Crystal; Method; Remark; Static dielectric constant
amorphous Te0.41Sr0.37Ta0.22O1.74; ML-DFT-r2SCAN; a learned potential made the glass; 14.9
amorphous Ba0.63Al0.24W0.09Mg0.04O1.3; ML-DFT-r2SCAN; a learned potential made the glass; 14.2
amorphous Si76Ca19Y5 oxynitride with 47% N; ML-DFT-r2SCAN; a learned potential made the glass; 8.8
amorphous germanium oxynitride (GeO0.528N0.981); ML-DFT-r2SCAN; a learned potential made the glass; 10.3
amorphous N0.64Te0.27O0.09 (2.878 g/cm3); ML-DFT-r2SCAN; a learned potential made the glass; 18.0
amorphous Zr50Al42Ga8 oxide; ML-DFT-r2SCAN; a learned potential made the glass; 16.4
amorphous silicon barium boron aluminum oxynitride (Si0.57Ba0.19B0.13Al0.11O0.742N0.632); ML-DFT-r2SCAN; a learned potential made the glass; 8.6
amorphous Al0.58Ge0.29Si0.13O1.71; ML-DFT-r2SCAN; a learned potential made the glass; 7.8
amorphous Si71B19Ba10 oxynitride with 19% N; ML-DFT-r2SCAN; a learned potential made the glass; 5.74
amorphous Si60Ti20B20 oxide; ML-DFT-r2SCAN; a learned potential made the glass; 5.10
amorphous Ti0.58Hf0.34Nb0.08O2.04; ML-DFT-r2SCAN; a learned potential made the glass; 25.3
amorphous B0.42Al0.23N0.21Sr0.14 (2.329 g/cm3); ML-DFT-r2SCAN; a learned potential made the glass; 11.6